Surrogate-model predictions

Pca21 HfO2(100) on R-3m NaHF2(01-12)
functional: ML-estimated r²SCAN+rVV10
ideal work of separation: 0.9 J m-2